The ML-estimated fundamental gap of Cs2SnBrCl5 at room temperature is 4.0 eV.
The ML-estimated fundamental gap of Na2Zn0.41Cu0.59GeO4 (Pc) at room temperature is 3.5 eV.
The ML-estimated fundamental gap of ZnSe0.94O0.06 at room temperature is 1.7 eV.
The ML-estimated fundamental gap of Na0.5K0.5AsSe2 at room temperature is 1.3 eV.